Surrogate-model predictions

According to estimated r²SCAN+rVV10, a BiOI(001) (P4/nmm)/ZnSe2(100) (Pa-3) junction has a work of interfacial separation of 0.23 J/m².
According to estimated r²SCAN+rVV10, a Nb3B4(001) (Immm)/HfGe2(010) (Cmcm) junction has a work of interfacial separation of 3.75 J/m².
At the estimated r²SCAN+rVV10 level, Fm-3m Ni(111) on P63/mcm Sc5Si3(0001) shows a work of interfacial separation of 3.64 J/m².
According to estimated r²SCAN+rVV10, a Ti3AlN(110) (Pm-3m)/VN(100) (Fm-3m) junction has a work of interfacial separation of 4.17 J/m².
At the estimated r²SCAN+rVV10 level, a Be2C(111) (Fm-3m)/B6P(0001) (R-3m) junction shows a work of interfacial separation of 1.88 J/m².
According to estimated r²SCAN+rVV10, a NbB(111) (Cmcm)/ZnPtF6(01-12) (R-3) junction (remark: this method failed a lab check: work of separation) has a work of interfacial separation of 2.55 J/m².
According to estimated r²SCAN+rVV10, a Ca(110) (Fm-3m)/GdGaO3(100) (Pnma) junction (remark: this method failed a lab check: work of separation) has a work of interfacial separation of 1.56 J/m².
According to estimated r²SCAN+rVV10, a SnF4(001) (I4/mmm)/AgInO2(01-12) (R-3m) junction has a work of interfacial separation of 0.38 J/m².
At the estimated r²SCAN+rVV10 level, Fm-3m NbN(100) on P42/mnm IrO2(110) shows a work of interfacial separation of 3.55 J/m².
At the estimated r²SCAN+rVV10 level, a PtS(112) (P42/mmc)/RbSmS2(11-20) (R-3m) junction shows a work of interfacial separation of 1.05 J/m².
According to estimated r²SCAN+rVV10, the TaN(001) (rock salt structure)–Sb(0001) interface (remark: this method has passed no lab check, and failed one on pairs that react) has a work of separation (WoS) of 1.23 J/m².
According to estimated r²SCAN+rVV10, a Be(10-11) (P63/mmc)/Nb3Au(110) (Pm-3n) junction has a work of interfacial separation of 4.3 J/m².